Rough figures, taken from calculations and perturbed at random

Si on the Hf sublattice in the first coordination shell of a vacant O site in HfSiO4 in I41/amd was studied in approximate HSE06, where its fixed-charge binding energy for Si_Hf(0) + v_O(0) → Si_Hf–v_O(0) equals 0.36 eV.

Hf on Si's site next to P on Si's site in alpha-quartz SiO2 in P3221 was studied in approximate HSE06, where its Fermi-level-dependent binding energy at mid-gap equals 0.16 eV.

Within approximate HSE06, Ge at a site normally held by Al paired with O substituting for N at nearest-neighbour distance in wurtzite AlN is found to have a position of the 0/-2 level above the VBM of 6 eV.

The Ge_C substitutional defect next to S substituting for C in diamond was studied in approximate HSE06, where its transition level above valence band (+1/0) equals 3.41 eV.

Within approximate HSE06, a nearest-neighbor pair of a Ta_Hf substitution and N in place of one O atom in HfZrO4 in Pc (an ordered alloy) is found to have a defect-pair binding energy for N_O(+3) + Ta_Hf(+1) → N_O–Ta_Hf(+4) of -0.2 eV.

Within approximate HSE06, a complex of S on the O site and Ti replacing a Hf atom in monoclinic HfO2 is found to have a binding energy associated with S_O(0) + Ti_Hf(-2) → S_O–Ti_Hf(-2) of 0.9 eV.

A single Mg atom replacing Si with substitutional P on the Si site as its nearest neighbour in 4H-SiC was studied in approximate HSE06, where its E(0/-1) − E_VBM equals 1.12 eV.

Within approximate HSE06, O on P's site next to P on In's site in zinc-blende InP is found to have a +3/+1 level relative to the VBM of 0.11 eV.

Within approximate HSE06, a vacancy on the O sublattice directly beside N on the O sublattice in θ-Al2O3 (remark: a lower state of N_O–v_O(+2) may be missing) is found to have a distance of the +3/+2 level below the conduction band of 5.91 eV.

The As_N-C_N complex in wurtzite GaN was studied in approximate HSE06, where its equilibrium binding energy at the conduction band's bottom equals 0.35 eV.

Within approximate HSE06, Be on B's site next to Mg on B's site in cubic BN is found to have a 0/-1 charge-state transition energy above the VBM of 0.55 eV.

Ag substituting for Si in diamond cubic Si in Fd-3m was studied in approximate HSE06, where its energy of the +1/0 transition above the valence band top equals 0.35 eV.